# Predictions of a model fitted to DFT for real and hypothetical materials (not simulated directly)

When the AlTcRh₂ (0 0 1) surface (P4₂/mmc) is calculated with ML-DFT-r2SCAN, the WF is 4.44 eV.
We ran ML-DFT-r2SCAN on the W₄Th₃C₇ (0001) surface (R-3m) and found that its WF is 2.66 eV.
When the Pt₂Mg₂Ca (1 0 1) surface (I4/mmm) is calculated with ML-DFT-r2SCAN, the specific surface energy is 1.09 J m-2.
When a Co dopant on a Ga site (CoGa) in Ga₄GeS₇ (Pc) (in the growth environment that most promotes this defect) is calculated with ML-r2SCAN+rVV10 with HSE06 band edges (remark: further charges may be stable), the midgap formation energy is 0.43 eV.
When the PtRh₄Cr (1 1 2) surface (Pmmm) is calculated with ML-DFT-r2SCAN, the WF is 5.04 eV.
We ran ML-DFT-HSE06 on Rb₈Br₇F (Pbcn) and found that its estimated energy band gap is 5.44 eV.
When ScCo on 6H-SiC(0001) is calculated with ML-r2SCAN with HSE06 band edges (remark: this method failed a lab check), the n-SBH is 1.00 eV.
We ran ML-r2SCAN+rVV10 with HSE06 band edges on monolayer GeS on VTe2 (remark: this method failed a lab check) and found that its n-SBH is 1.67 eV.
When Pd₃Ni₆Cu₈Ga₂₄ (C2/m) is calculated with ML-DFT-r2SCAN, the bulk modulus B0 is 121 GPa.
We ran ML-DFT-r2SCAN on NaRe8Te8Se8Cl31 (P1) and found that its electronic part of the relative permittivity at the r²SCAN level is 4.57.
We ran ML-r2SCAN+rVV10 with HSE06 band edges on the TaN (100)/WSSe monolayer (S side down) contact (remark: this method failed a lab check) and found that its n-SBH is 0.42 eV.
When the (100) surface of Zr4Ga3Ge (Imm2) is calculated with ML-DFT-r2SCAN, the meta-GGA (r2SCAN) adsorption energy for *H is -0.85 eV.
When the Pd₅AgNa₃F₁₆ (1 0 -2) surface (P2₁/c) is calculated with ML-DFT-r2SCAN, the ionization energy is 6.28 eV.
When amorphous Si86Sc11Al3 oxynitride with 26% N is calculated with an ML model of a learned potential, the density is 2.61 g cm⁻³.
When the PbSnO₃/KNb₀.₅Ta₀.₅O₃ heterojunction, strained to LaScO₃ (001) is calculated with an ML model of a dielectric-dependent hybrid+SOC (remark: this method failed a lab check), the valence-band edge of PbSnO₃ above that of KTa₀.₅Nb₀.₅O₃ is 0.39 eV.
We ran ML-RPBE on the (001) surface of Mg2Co6B (Fm-3m) and found that its energy of carbon adsorption with the revised Perdew–Burke–Ernzerhof (RPBE) functional is 1.48 eV.
When the Mn₃K₂CsF₉ (02-27) surface (R32) (from the bulk band edges) is calculated with ML-DFT-HSE06, the ionization energy is 5.66 eV.
When the SmSeO₃Cl (0 0 1) surface (Pnma) is calculated with an ML model of the study of adsorption in HSE06+D4 (starting from r2SCAN's structures), the adsorption energy of fluorine from HSE06 with the D4 dispersion correction is 1.36 eV.
We ran ML-DFT-r2SCAN on SiO₂ with a Tc₃Be overlayer (remark: a learned potential made the glass; this method failed a lab check) and found that its gate electrode EWF is 4.19 eV.
When CaSr₂BaSe₄ (P2/m) is calculated with ML-r2SCAN and r2SCAN+rVV10, the electronic dielectric constant is 4.83.
When AgInO₂ (01-12) on NaLuS₂ (10-14) is calculated with ML-r2SCAN+rVV10 with HSE06 band edges, the valence-band edge of AgInO₂ above that of NaLuS₂ is -0.41 eV.
We ran ML-r2SCAN+rVV10 on a learned potential's paths on V_Au migration in AuDySrTe₃ (Cmcm) (ion charge: 1, path: the easiest) and found that its migration barrier is 1.09 eV.
We ran ML-DFT-r2SCAN on Al and Ba on each other's sites in BaAlON (C2) (charge: 0) and found that its E_f (close antisite pair) is 5.29 eV.
When a-Ge₁₂Si₁₁Te₁₈S₅₉ is calculated with an ML model of a learned potential, the density is 2.81 g cm⁻³.
We ran ML-DFT-r2SCAN on a dilute Si solute in Cu (P6/mmm) and found that its enthalpy of dissolution of the solute from its elemental form is -0.15 eV.
When Mg₂Rb₂O₃ (C2/m) is calculated with ML-DFT-r2SCAN (remark: without LO-TO splitting), the maximum zone-center phonon frequency (no LO-TO splitting) is 644 cm^-1.
We ran ML-r2SCAN+rVV10 with HSE06 band edges on RbTbSe₂ (0001) on KDyS₂ (0001) (remark: 4f levels left out) and found that its valence-band edge of RbTbSe₂ above that of KDyS₂ is 0.56 eV.
When the OF₈ (1 -1 0) surface (P-1) is calculated with ML-r2SCAN+rVV10, the specific surface energy is 0.10 J m-2.
We ran ML-r2SCAN with HSE06 band edges on a HfNi₂Si₂/GaAs (100) Schottky junction (remark: this method failed a lab check) and found that its n-SBH is 0.71 eV.
When the Cu (111)/MoSi₂N₄ monolayer contact is calculated with ML-r2SCAN+rVV10, the Wad (unrelaxed) is 0.44 J m-2.
We ran ML-r2SCAN+rVV10 on a film of Ca₃BiN (110) on AlAs (110) (remark: this method failed a lab check) and found that its separation work is 0.63 J m-2.
We ran ML-HSEsol on Cu₂Li₂O₃ (P-1) and found that its ΔEf is -1.29 eV/atom.